Neither calculated nor measured, every value below is a machine-learned model's estimate of what the named method would find. Some random noise has been added.

If you need the interfacial work of separation (both surfaces relaxed, impurity retained by the one that binds it more strongly) for Au(001) deposited over magnesium at a dose of 4.9e14 cm^-2 on TaN-terminated ε-Fe2N-structured Ta2N(10-11) (remark: not checked against measurements), ML-r2SCAN gives about 1.9 J m⁻².
For a film of Pt(001) on monoclinic tungsten trioxide-structured WO3(010) with chlorine at a coverage of 1/2 ML at the interface (remark: this method failed a lab check: a work of adhesion's change between two substrates), ML-r2SCAN+rVV10 gives the separation energy per unit area (after relaxation, impurity kept on the side that minimizes the energy) as 0.5 J m⁻².
Turning to Ta(110)/bixbyite-structured Sc2O3(110) with zirconium at 1 monolayer coverage between film and substrate (remark: this method failed a lab check: a work of adhesion's change between two substrates), the ML-r2SCAN+rVV10 film-substrate work of separation (including relaxation, with the impurity remaining on the surface where it is more stable) amounts to 2.0 J m⁻².
For the work of adhesion (energy per area to part the interface into relaxed surfaces, leaving the impurity where the energy is lower) for the Ag(111)/B-terminated aluminium diboride-structured TaB2(0001) interface after the addition of an amount of oxygen equivalent to 0.67 ML (remark: not checked against measurements), the ML-r2SCAN value is 0.7 J m⁻².
Question: For a film of Rh(111) on rock salt-structured LiF(110) with silicon at 1/4 monolayer coverage at the interface (remark: not checked against measurements), what is the interfacial work of separation in ML-r2SCAN? Answer: 0.5 J m⁻².
This section concerns the Cu(001)/FeSi-structured CoSi(110) stack with 9.2e14 chlorine atoms per square centimetre between the layers (remark: this method has passed no lab check, and failed one on pairs that react), whose work of adhesion (energy per area to part the interface into relaxed surfaces, leaving the impurity where the energy is lower) in ML-r2SCAN+rVV10 is 0.82 J m⁻².
